4H-SiC–Nb₀.₈Ga₀.₂O₂.₃ interface; ML-r²SCAN with hybrid band edges (remark: a learned potential made the glass; this method failed a lab check); electron barrier: -0.09 eV
Sb₂Ge₃ (#56); ML-r²SCANh (remark: without LO-TO splitting); highest zone-center phonon: 257 cm-1
Pb3As2 (R-3m), (01-15) surface; ML-r²SCAN; surface energy: 0.27 J/m2
Mo₃Ag₆Ga₃V₅C₄ (#12), gallium vacancy hopping, path: the easiest; ML-r²SCAN on a learned potential's paths; migration barrier: 0.84 eV
Al₄Ti₃Si₆ (#166); ML-r²SCAN; resistivity at 300 K: 29.0 μΩ cm
P6₃/mmc Cd(0001)/P3̄m1 Pr₂O₃(0001); ML-r²SCAN+rVV10 (remark: this method failed a lab check); work of separation: 0.58 J/m²
TaNaSi₃O₉ (#2); ML-HSE; predicted band gap: 6.16 eV
AlFeO₃ (121) (#62); ML-r²SCAN+rVV10; ionization potential: 6.49 eV
Cr₂GaKO₈ (#12), neutral vacant oxygen site, O-rich conditions; ML-r²SCAN; formation energy: 3.14 eV
Mo (Im-3m), dilute Co solute; ML-r²SCAN; heat of solution from its element: 0.89 eV
amorphous 58.7Nb₂O₅–41.3WO₃ (mol%); ML-r²SCAN with HSE06's shift (remark: a learned potential made the glass; this method failed a lab check); predicted Tauc gap: 4.02 eV
S impurity in Pd at T = 450 K; ML-r²SCAN; free energy of segregation to grain boundaries: -1.14 eV